# A fitted model's guesses (not first-principles results)

Crystal & Symmetry & Functional & Remark & Highest optical phonon frequency at Γ [cm-1] \\
\hline
monoclinic Ca$_3$AlP$_3$ & P2$_1$/c & ML-r2SCAN & without LO-TO splitting & 420 \\
AlIn5P8S6 & P63/mmc & ML-r²SCANh & without LO-TO splitting & 511 \\
Hf4TeO10 & P-1 & ML-r²SCAN+U & without LO-TO splitting & 799 \\
monoclinic NaAlO$_2$ & P2$_1$/c & ML-PBEsol & without LO-TO splitting & 892 \\
trigonal BaBiIO$_6$ & P312 & ML-r2SCAN & without LO-TO splitting & 673 \\
orthorhombic CsLi$_2$BTe$_3$ & Pnma & ML-r2SCAN & without LO-TO splitting & 709 \\
trigonal SrSbAsO$_6$ & P312 & ML-r2SCAN & without LO-TO splitting & 705 \\
MgMnScO4 & Cm & ML-r2SCAN & without LO-TO splitting & 665 \\